Predictions of a model fitted to DFT for real and hypothetical materials (not calculations)

With ML-GGA-PBEsol, we obtain for orthorhombic BaRhOF4(100) surface (Pbcm) a γ_surf of 0.38 J/m2.
With ML-r²SCAN, we obtain for tetragonal NbCo2Rh(111) surface (P4/mmm) a work function Φ of 4.83 eV.
With ML-r²SCAN, we obtain for rhombohedral ordered ZnTe0.5Se0.5(11-20) surface (R3m) an ionization potential of 5.55 eV.
Calculations on a-Zr0.73Si0.15Nb0.12O2.06 with ML-r²SCAN (remark: a learned potential made the glass) yield a static relative permittivity of 19.8.
With ML-r²SCAN, we obtain for triclinic Ag2HgGeTeSe3 (P1) an ε_∞ (r2SCAN) of 10.6.
With ML-r2SCAN+rVV10, we obtain for monoclinic SrZnSb(101) surface (C2/m) an ionization potential of 3.48 eV.
With ML-HSE06, we obtain for C6H4Cl3N (P-1) an electronic dielectric constant of 2.88.
Calculations on orthorhombic Zn2RuGeO6 (Pnn2) with ML-HSE06 yield a predicted bandgap of 1.90 eV.
Calculations on tetragonal RbTiF4(102) surface (P4/nmm) (from the bulk band edges) with ML-r2SCAN+U yield an ionization potential of 4.65 eV.
With an ML model of the study of adsorption in HSE06+D4 (starting from r2SCAN's structures), we obtain for hexagonal Zr5GaBi3(10-10) surface (P6_3/mcm) a F adsorption energy (HSE06+D4) of -2.57 eV.
Calculations on tetragonal ZrIr4Zn2Ga (P4/mmm) with ML-r2SCAN+rVV10 yield a bulk modulus of 240 GPa.
With ML-r2SCAN+rVV10 with HSE06 band edges, we obtain for zinc sulfide (100) (F-43m) covered by Zr3O(10-11) (R-3c), fit 2 (remark: this method failed a lab check) an electron barrier height of 1.35 eV.